the Pnma SrSnO3(001)/Pm-3m RbMnF3(110) interface was studied in ML-r2SCAN+rVV10 (remark: this method failed a lab check), where its work of separation equals 2.09 J/m². the P4/nmm NdOCl(001)/I41/a BaMoO4(112) interface, lattice match 2 was studied in ML-r2SCAN+rVV10 (remark: this method failed a lab check), where its work of separation equals 0.65 J/m². TiHfNb2 in P4/mmm was studied in ML-r2SCAN, where its plasma frequency equals 5.76 eV. Within ML-r2SCAN with HSE06 band edges, H at an interstitial site (H_i) in TiO2 in P42/mnm, No. 136 (under the most favorable growth conditions for the defect) (remark: further charges may be stable) is found to have a formation energy with Fermi level in mid gap of -0.04 eV.